| crystal | symmetry | method | room-temperature resistivity [uOhm cm] |
|---|---|---|---|
| Au3RuP3 | P21/c | ML-DFT-r2SCAN | 46.2 |
| Sn2Hf6CsC9 | R-3m | ML-DFT-r2SCAN | 23.0 |
| Ta2CTe2 | R-3m | ML-DFT-PBEsol | 41.8 |
| NiSe | P63/mmc | ML-PBEsol + spin-orbit coupling | 30.7 |